barium sulfide (100) on top of potassium tetrachloroplatinate (001) by ML-r²SCAN+rVV10 with HSE06 band edges => valence band discontinuity ΔE_v (positive if higher in BaS) 1.18 eV
La2Ni2Ir (Imma) by ML-r²SCAN+rVV10 => shear modulus of elasticity 21.8 GPa
SrY2O6 (P-31m, No. 162), V_{Sr} migration, ion charge: 2, path: the easiest by ML-r²SCAN on a learned potential's paths => E_m 1.95 eV
ordered Cu3Ta0.5Nb0.5Te4 (P-4m2, No. 115) by ML-r2SCAN meta-GGA => effective mass of electrons 1.07 m_e
Pt3Sn(111) on WB(112) (α-MoB structure) by ML-r²SCAN+rVV10 (remark: this method failed a lab check) => interfacial cleavage energy 3.41 J m-2
Th2Te3O11 (P21/c), O vacancy by ML-r²SCAN with HSE06 band edges (remark: further charges may be stable) => (0/-) thermodynamic transition level above the valence band edge 3.25 eV
Li3Cd6AgF16 (P2) by ML-r2SCAN meta-GGA => effective mass of electrons 0.51 m_e
Mg3NbO5 (P-1, No. 2) by ML-r2SCAN meta-GGA (remark: without LO-TO splitting) => maximum zone-center phonon frequency (no LO-TO splitting) 714 cm⁻¹